According to ML-r²SCAN, LiPd3Zn2 (space group P-3m1) has a density of 9.3 g/cm³.

At the ML-r²SCAN level, CuFe7 (space group I4/mmm, No. 139) shows a density of 7.98 g/cm³.

At the ML-r2SCAN+rVV10 level, NO2AsF6 (space group C2/m, No. 12) shows a density of 3.09 g/cm³.

According to ML-r²SCAN, NaO2 (sodium superoxide) (space group P4_2/mnm, No. 136) has a density of 2.29 g/cm³.

At the ML-r²SCAN level, ScPdGa2Pt (space group I-4m2) shows a density of 9.6 g/cm³.

According to ML-r2SCAN+rVV10, In3AlGa4 (space group I-42m) has a density of 6.00 g/cm³.

At the ML-r²SCAN level, In2Hf3N (space group R3m, No. 160) shows a density of 11.6 g/cm³.

According to ML-r²SCAN, Ti2Nb4Al6Ir3Os3 (space group Pm) has a density of 10.7 g/cm³.

At the ML-r2SCAN+rVV10 level, GeB2Se6 (space group P2_1/c, No. 14) shows a density of 4.38 g/cm³.

According to ML-GGA-PBEsol, TiTa2Sc2Hf7C12 (space group P6_3/mmc, No. 194) has a density of 11.0 g/cm³.

According to ML-HSE, InTl3O6 (space group Ia-3, No. 206) has a density of 9.5 g/cm³.

According to ML-r2SCAN+rVV10, BiYTe3 (space group R-3m, No. 166) has a density of 6.47 g/cm³.

According to ML-r2SCAN+rVV10, RbLiN2H4 (space group Pnma, No. 62) has a density of 2.40 g/cm³.

According to ML-HSE, CeBa4O6 (space group R-3c, No. 167) has a density of 6.10 g/cm³.

According to ML-r²SCAN, TbZn (space group P4/nmm, No. 129) has a density of 8.52 g/cm³.

According to ML-r2SCAN+rVV10, BiNiSe3 (space group C2/m, No. 12) has a density of 7.35 g/cm³.

According to ML-r²SCAN, Nb10Si2Sn3Rh25 (space group Pbam) has a density of 10.9 g/cm³.

At the ML-r²SCAN level, Na2Sb (space group P4_2/nmc, No. 137) shows a density of 3.18 g/cm³.

At the ML-r²SCAN level, ScBa2F7 (space group P2_1/c, No. 14) shows a density of 4.90 g/cm³.

According to ML-r2SCAN+U, VCdSiO4 (space group Imma, No. 74) has a density of 5.47 g/cm³.

According to ML-r²SCAN, Sn2NbZr2 (space group Immm, No. 71) has a density of 7.68 g/cm³.

According to ML-r²SCAN, Co3AuZn3Si2 (space group I4_132, No. 214) has a density of 9.05 g/cm³.

At the ML-r²SCAN level, Hg2Pd3Ni2 (space group Cmmm, No. 65) shows a density of 12.8 g/cm³.

According to ML-r²SCAN, AlMg3N3 (space group R3m, No. 160) has a density of 2.85 g/cm³.